Rough figures, taken from calculations and perturbed at random

1. zinc-blende CdTe (F-43m), Ag on Cd's site next to interstitial H: approximate HSE06 binding energy of the complex (isolated defects minus complex) for Ag_Cd (q = -1) + Hᵢ (q = +1) ⇌ (Ag_Cd-Hᵢ) (q = 0) 0.36 eV
2. wurtzite AlN, defect pair of O substituting for N and Zr substituting for Al: approximate HSE06 binding energy of the complex (isolated defects minus complex) for O_N (q = +1) + Zr_Al (q = -1) ⇌ (O_N-Zr_Al) (q = 0) 1.28 eV